# Machine-learning estimates for possibly hypothetical materials

Compound & Functional & Remark & Estimated Tauc bandgap E_g [eV] \\
\hline
melt-quenched amorphous Se₀.₃₇Te₀.₂₅Ge₀.₂₃Zn₀.₁₅ & ML-r2SCAN with HSE06's shift & a learned potential made the glass; this method failed a lab check & 1.00 \\
melt-quenched amorphous Se₀.₅₉Ta₀.₁₈Sb₀.₁₅S₀.₀₈ & ML-r2SCAN with HSE06's shift & a learned potential made the glass; this method failed a lab check & 1.56 \\
melt-quenched amorphous Sb₀.₃Si₀.₃Te₀.₂₈Ge₀.₁₂ & ML-r2SCAN with HSE06's shift & a learned potential made the glass; this method failed a lab check & 0.47 \\
melt-quenched amorphous lanthanum silicon oxynitride (La₀.₅₉Si₀.₄₁O₁.₄₃₈N₀.₁₇₈) & ML-r2SCAN with HSE06's shift & a learned potential made the glass; this method failed a lab check & 4.79 \\